A machine-learned model estimated all of the following values to approximate the stated functional; they are not calculations or measurements. Some random noise has been added.

For the Mn interstitial next to a single Ca vacancy in fluorite CaF2, surrogate HSE06 gives the binding energy (energy released when two neutral defects form a neutral pair) as 10.22 eV.
For the Ni_i defect at the buried interface of K (bcc)-covered Si(111) (remark: an idealized interface), the minimum segregation energy (interface minus semiconductor interior, at the most favourable site) expected from surrogate r2SCAN is -0.5 eV.
The defect-pair binding energy obtained with surrogate HSE06 for the O interstitial adjacent to the Co_Ge substitutional defect in SiGe (F-43m) (remark: all defects neutral) is 0.3 eV.
For the association energy (energy released on pairing, with all species neutral) of a complex of substitutional Re and W on the Ge sublattice at nearest-neighbour separation in germanium, surrogate HSE06 yields 1.7 eV.
At the surrogate HSE06 level, the attachment energy (one extra neutral interstitial joining a neutral cluster, positive if bound) for the Fe_i defect trapped by a single Sb4V defect in Ge (Fd-3m) is 1.65 eV.
Our surrogate HSE06 estimate of the defect binding energy (pair and separate parts all uncharged, positive means bound) for a defect pair in SiGe (F-43m) with Zn on the Ge sublattice next to an interstitial O atom is about 0.7 eV.
Next is the Sb(0001)-on-MoO2(010) (tugarinovite structure) interface carrying O at a dose of 1.1e15 cm^-2 (remark: this method has passed no lab check, and failed one on pairs that react), where surrogate r2SCAN+rVV10 puts the relaxed work of separation (impurity left on the energetically preferred surface) at 0.3 J/m2.
For reference, the surrogate r2SCAN+rVV10 work of adhesion (energy per area to part the interface into relaxed surfaces, leaving the impurity where the energy is lower) for an interface holding H at 0.36 monolayer coverage between Au(111) and B-type pentoxide-type Nb2O5(111) (remark: this method failed a lab check: a work of adhesion's change between two substrates) is about 0.7 J/m2.
The surrogate r2SCAN+rVV10 result for the relaxed separation energy per unit area of Ni(111) in contact with WO3(010) (monoclinic tungsten trioxide structure) across an interface containing 3/4 ML of O (remark: this method failed a lab check: a work of adhesion's change between two substrates) is about 0.59 J/m2.
Q: What is the surrogate r2SCAN segregation energy (dopant energy at the best interface site minus that inside the semiconductor) for substitutional Sb on the Ge site at the interface of Ge(001) with an overlayer of C49-TiSi2 (C49) (remark: an idealized interface)? A: -1.5 eV.
For Mo(110) on V-ended A15-type V3Si(001) with 6.9e14 atoms/cm² of O trapped beneath the film (remark: not checked against measurements), the surrogate r2SCAN work of separation after relaxation is 2.03 J/m2.
The entry for one Ti atom in an interstitial position at an interface site in the VRh3/Si(111) stack (remark: an idealized interface) records the surrogate r2SCAN minimum segregation energy (interface minus semiconductor interior, at the most favourable site) as -2.33 eV.
Our surrogate HSE06 estimate of the binding energy (neutral pair relative to its separate neutral parts, positive if bound) for an extra Hf atom between lattice sites adjacent to B at a site normally held by Ca in CaF2 is about 2.9 eV.
In this work, the segregation energy for the Ti2Pd3 (relaxed from COD 1522188)/Si(001) heterointerface hosting one Na atom in an interstitial position (remark: an idealized interface) at the surrogate r2SCAN level is -1.7 eV.
With exchange and correlation described by surrogate r2SCAN, the energy of segregation (dopant at the optimal interface site minus dopant in the semiconductor) for the Sc/Si(001) heterointerface hosting an extra Hf atom between lattice sites (remark: an idealized interface) is about -2.20 eV.
